Neural-network predictions (not simulated directly).

Task: estimate the ML-r2SCAN meta-GGA result for orthorhombic BaCu₂CrN₄ (space group No. 31).
Answer: static permittivity 19.1

Task: estimate the ML-r2SCAN meta-GGA result for a PtLa gate electrode on SiO₂ (remark: a learned potential made the glass).
Answer: unrelaxed work of separation 1.81 J/m²

Q: What does an ML model of a learned potential give for amorphous As3Ge3Ga3Te91?
A: The density is 5.73 g/cm³.

Task: estimate the ML-r²SCAN+rVV10 result for monoclinic Ca₂GeP₂ (space group No. 14).
Answer: bulk modulus 56 GPa